Surrogate-model predictions

With ML-predicted r2SCAN+rVV10, we obtain for Pnma Ru2Si(001) on Fm-3m Co2FeAl(111) a work of separation per unit area of 4.2 J m⁻².
With ML-predicted r2SCAN+rVV10, we obtain for a film of V6Si5(110) (Ibam) on MnAs(10-10) (P63/mmc) a work of separation per unit area of 2.4 J m⁻².
With ML-predicted r2SCAN+rVV10, we obtain for a film of Bi4Se3(0001) (R-3m) on LaPd3(111) (Pm-3m) a work of separation per unit area of 1.4 J m⁻².
Calculations on Fd-3m Ge(100) on Fd-3m ZnCr2O4(110) with ML-predicted r2SCAN+rVV10 yield a work of separation per unit area of 1.5 J m⁻².
With ML-predicted r2SCAN+rVV10, we obtain for a film of Ru7B3(11-20) (P63mc) on ScAuSn(110) (F-43m) (remark: this method failed a lab check: work of separation) a work of separation per unit area of 3.8 J m⁻².
Calculations on a film of Cs(100) (Im-3m) on ZnSe(100) (F-43m) with ML-predicted r2SCAN+rVV10 (remark: this method failed a lab check: work of separation) yield a work of separation per unit area of 0.9 J m⁻².
With ML-predicted r2SCAN+rVV10, we obtain for P63/mmc RhTe(10-10) on Pm-3m BaSnO3(100) (remark: this method failed a lab check: work of separation) a work of separation per unit area of 0.5 J m⁻².
With ML-predicted r2SCAN+rVV10, we obtain for a film of FeRh(110) (Pm-3m) on RbI(110) (Fm-3m) (remark: this method failed a lab check: work of separation) a work of separation per unit area of 0.5 J m⁻².
Calculations on a film of CaO2(001) (I4/mmm) on ScAlCO(01-12) (R-3m) with ML-predicted r2SCAN+rVV10 yield a work of separation per unit area of 2.2 J m⁻².
Calculations on a film of Au(111) (Fm-3m) on Mo3Al2C(100) (P4132) with ML-predicted r2SCAN+rVV10 yield a work of separation per unit area of 3 J m⁻².
With ML-predicted r2SCAN+rVV10, we obtain for a film of Li3TaO4(001) (C2/c) on InGaO3(11-20) (P63/mmc) a work of separation per unit area of 1.5 J m⁻².
With ML-predicted r2SCAN+rVV10, we obtain for Ag(001) bonded to baddeleyite-type HfO2(111) (remark: this method failed a lab check: a work of adhesion's change between two substrates) an interface separation energy of 0.7 J m⁻².
With ML-predicted r2SCAN+rVV10, we obtain for a film of Sn(101) (I41/amd) on LaB6(111) (Pm-3m) a work of separation per unit area of 1 J m⁻².
Calculations on a film of TaRu(110) (P4/mmm) on Pd2Si(11-21) (P-62m) with ML-predicted r2SCAN+rVV10 yield a work of separation per unit area of 4 J m⁻².
With ML-predicted r2SCAN+rVV10, we obtain for Pm-3m BaSnO3(110) on P4mm PbTiO3(100) a work of separation per unit area of 1.8 J m⁻².
Calculations on a film of ZnSnP2(100) (I-42d) on SrO(100) (Fm-3m) with ML-predicted r2SCAN+rVV10 yield a work of separation per unit area of 0.3 J m⁻².